{"compound": "Rh4GeSb", "space_group": "P21/m, monoclinic", "system": "(210) face", "method": "ML-RPBE", "S adsorption energy (RPBE) [eV]": -1.5}
{"compound": "La5Se4", "space_group": "P21/c, monoclinic", "system": "(10-2) face", "method": "ML-RPBE", "C adsorption energy (RPBE) [eV]": 1.5}